28.2B$_{2}$O$_{3}$·44.9SiO$_{2}$·26.9SrO glass; ML-r2SCAN+rVV10 (remark: a learned potential made the glass); energy of formation ΔE$_{f}$: -2.89 eV per atom
Co$_{58}$Ta$_{9}$B$_{33}$ glass; ML-r²SCAN (remark: a learned potential made the glass); energy of formation ΔE$_{f}$: -0.09 eV per atom
(HfO$_{2}$)$_{0.37}$(SiO$_{2}$)$_{0.35}$(ZrO$_{2}$)$_{0.28}$ glass; ML-r2SCAN+rVV10 (remark: a learned potential made the glass); energy of formation ΔE$_{f}$: -3.41 eV per atom
Ga$_{13}$Ge$_{48}$As$_{16}$Se$_{23}$ glass; ML-r2SCAN+rVV10 (remark: a learned potential made the glass); energy of formation ΔE$_{f}$: -0.07 eV per atom
53ZnO·20SiO$_{2}$·14GeO$_{2}$·13WO$_{3}$ glass; ML-r2SCAN+rVV10 (remark: a learned potential made the glass); energy of formation ΔE$_{f}$: -2.06 eV per atom
Al$_{0.53}$Sc$_{0.24}$Ti$_{0.23}$O$_{0.646}$N$_{0.646}$ glass; ML-r2SCAN+rVV10 (remark: a learned potential made the glass); energy of formation ΔE$_{f}$: -2.42 eV per atom
57TiO$_{2}$·16.3Sc$_{2}$O$_{3}$·26.7SiO$_{2}$ glass; ML-r2SCAN+rVV10 (remark: a learned potential made the glass); energy of formation ΔE$_{f}$: -3.34 eV per atom
amorphous Y55Hf40Al5 oxide; ML-r2SCAN+rVV10 (remark: a learned potential made the glass); energy of formation ΔE$_{f}$: -3.77 eV per atom
Ge$_{17}$Te$_{60}$Se$_{23}$ glass; ML-r2SCAN+rVV10 (remark: a learned potential made the glass); energy of formation ΔE$_{f}$: 0.01 eV per atom
amorphous W61Hf39 oxide; ML-r2SCAN+rVV10 (remark: a learned potential made the glass); energy of formation ΔE$_{f}$: -2.72 eV per atom
amorphous Co59Hf13B14Ni14; ML-r²SCAN (remark: a learned potential made the glass); energy of formation ΔE$_{f}$: -0.08 eV per atom
Mo$_{59}$Al$_{24}$W$_{17}$ glass; ML-r²SCAN (remark: a learned potential made the glass); energy of formation ΔE$_{f}$: 0.16 eV per atom
Sn$_{10}$Se$_{83}$S$_{7}$ glass; ML-r2SCAN+rVV10 (remark: a learned potential made the glass); energy of formation ΔE$_{f}$: -0.01 eV per atom
Ge$_{8}$Te$_{73}$S$_{19}$ glass; ML-r2SCAN+rVV10 (remark: a learned potential made the glass); energy of formation ΔE$_{f}$: 0.06 eV per atom
amorphous In6Se65Te29; ML-r2SCAN+rVV10 (remark: a learned potential made the glass); energy of formation ΔE$_{f}$: 0.01 eV per atom
86.4SiO$_{2}$·7.4Ga$_{2}$O$_{3}$·6.2Al$_{2}$O$_{3}$ glass; ML-r2SCAN+rVV10 (remark: a learned potential made the glass); energy of formation ΔE$_{f}$: -2.85 eV per atom
78.6P$_{2}$O$_{5}$·21.4MgO glass; ML-r2SCAN+rVV10 (remark: a learned potential made the glass); energy of formation ΔE$_{f}$: -2.34 eV per atom
(In$_{2}$O$_{3}$)$_{0.462}$(Ga$_{2}$O$_{3}$)$_{0.425}$(ZnO)$_{0.113}$ glass; ML-r2SCAN+rVV10 (remark: a learned potential made the glass); energy of formation ΔE$_{f}$: -1.87 eV per atom
amorphous Si41P40Co19 oxide; ML-r2SCAN+rVV10 (remark: a learned potential made the glass); energy of formation ΔE$_{f}$: -2.53 eV per atom
(HfO$_{2}$)$_{0.49}$(GeO$_{2}$)$_{0.34}$(SiO$_{2}$)$_{0.17}$ glass; ML-r2SCAN+rVV10 (remark: a learned potential made the glass); energy of formation ΔE$_{f}$: -2.88 eV per atom
46B$_{2}$O$_{3}$·30.7MgO·23.4ZrO$_{2}$ glass; ML-r2SCAN+rVV10 (remark: a learned potential made the glass); energy of formation ΔE$_{f}$: -2.84 eV per atom
amorphous Si56Sr24Al20 oxide; ML-r2SCAN+rVV10 (remark: a learned potential made the glass); energy of formation ΔE$_{f}$: -3.15 eV per atom
Au$_{23}$Si$_{77}$ glass (1.728 g/cc); ML-r2SCAN+rVV10 (remark: a learned potential made the glass); energy of formation ΔE$_{f}$: 0.22 eV per atom
81Bi$_{2}$O$_{3}$·19P$_{2}$O$_{5}$ glass; ML-r2SCAN+rVV10 (remark: a learned potential made the glass); energy of formation ΔE$_{f}$: -1.62 eV per atom